# Predictions of a model fitted to DFT for known or invented materials (not first-principles results)

A neutral S vacancy defect in LiS$_2$Sb$_2$ScSr$_3$ in P2/m (sulfur-rich environment) was studied in ML-r²SCANh, where its formation energy E$_f$ equals 5.36 eV.

Within ML-r²SCAN, TiCr2 on In2AsP(110) is found to have a specific interface energy γ$_i$ of 0.14 J m-2.